Compound, Space group, System, Functional, Remark, Result
orthorhombic Hf3Co4P4, "Immm, no. 71", -, ML-r2SCAN, -, plasma frequency 2.12 eV
InSe(0001) (P63/mmc) on RbBr(100), -, -, ML-r2SCAN+rVV10, this method failed a lab check, work of separation 0.18 J/m²
Hf5Si3 contact to β-Ga2O3(001), -, -, ML-r2SCAN with HSE06 band edges, this method failed a lab check, electron barrier -0.06 eV
Zr6Pd5Cu, P-1, "neutral Zr vacancy, Zr-rich", ML-r2SCAN+rVV10, -, formation energy 1.99 eV
cubic ordered Ge0.125Si0.875, "P-43m, no. 215", "neutral missing Si atom, in the silicon-rich limit", ML-r2SCAN, -, formation energy 3.83 eV
Er5Pt2In, I4/mcm, -, ML-r2SCAN, -, plasma frequency 2.30 eV
CaPt2Au2, I4/mmm, (001) surface, ML-r2SCAN, -, surface energy 1.03 J/m2
triclinic silver molybdate, "P-1, no. 2", -, ML-PBEsol+U, -, static dielectric constant 11.9
ScV/Al2O3 gate stack, -, -, ML-r2SCAN, a learned potential made the glass; this method failed a lab check, effective work function 3.39 eV
hexagonal Y3Zr3Ni2Zn, "P-62m, no. 189", -, ML-r2SCAN, -, shear modulus 28.5 GPa
Zr-terminated CaZrO3(010) (orthorhombic perovskite type) with a Mg(0001) overlayer, -, -, ML-r2SCAN+rVV10 with HSE06 band edges, -, electron barrier 1.20 eV
amorphous Ti56Zr28Si16 oxide, -, -, ML-r2SCAN, a learned potential made the glass, static dielectric constant 21.0
CdSnAs2(101) on TaON(100), -, -, ML-r2SCAN+rVV10, this method failed a lab check, work of separation 0.61 J/m²
Rb3Si2Ge2Se9, P-4m2, -, ML-HSE06, -, electronic permittivity 4.59
monoclinic Mg3W2O9, "P21/m, no. 11", -, ML-HSE06, -, electronic permittivity 2.74
Sc9AsP2O21, P-42m, -, ML-HSE06, -, estimated band gap 5.24 eV